Tl2GaF5 in Cmcm, #63, vacancy on the F sublattice (VF) by ML-DD-RSH-CAM (remark: further charges may be stable) => (0/+1) charge transition level above the VBM 4.77 eV
P4N4F8 in P21/c, #14, F-on-P antisite (FP) by ML-HSE (remark: further charges may be stable) => (0/+1) charge transition level above the VBM 1.92 eV
CdZn3Se4 in P-43m, Al on Zn's site by ML-r²SCAN with HSE06 band edges (remark: further charges may be stable) => (0/+1) charge transition level above the VBM 2.09 eV
CdGeAsP in Cc, In on Cd's site by ML-HSE (remark: further charges may be stable) => (0/+1) charge transition level above the VBM 1.06 eV